# Learned estimates of DFT results for real and hypothetical materials

compound & space group & system & functional & remark & result \\
\hline
Ba9Tm6Al9Zn40In6 & Immm & - & ML-r2SCAN & 4f levels left out & predicted energy gap 0.0 eV \\
Pb2Pd3O9 & I23 & - & ML-r2SCAN & - & heat of formation -0.6 eV atom⁻¹ \\
Cd2AuF6 & C2/m & - & ML-r²SCAN+rVV10 & - & average electron effective mass 8 mₑ \\
Ag2Al2SeS3 & No. 5 & - & ML-r2SCAN & - & valence-band hole effective mass 1.6 mₑ \\
KAg3Se2 & Fd-3m & (331) surface, from the bulk band edges & ML-r2SCAN & - & ionisation energy 4.7 eV \\
ZrGeO4 (zirconium germanate) & No. 65 & Zr-site Nb & ML-r²SCAN with HSE06 band edges & further charges may be stable & ε(+1/0) − Ev 3.0 eV \\
1L-α-In2Se3 (octahedral In down) contacted by HfSiS & - & - & ML-r²SCAN+rVV10 with HSE06 band edges & this method failed a lab check & electron Schottky barrier -0.2 eV \\
Ba4ZnTiTa2O12 & No. 123 & - & ML-HSE06 & - & predicted energy gap 3.5 eV \\